crystal; space group; case; functional; result
GdTiNbO6; Pnc2; -; ML-r2SCAN and HSE06; ionic dielectric constant ε_ion 29.5
Mg2ScSbN4; Pmn21; at 300 K; ML-r²SCAN; thermal diffusivity α (lattice only) 19.1 mm²/s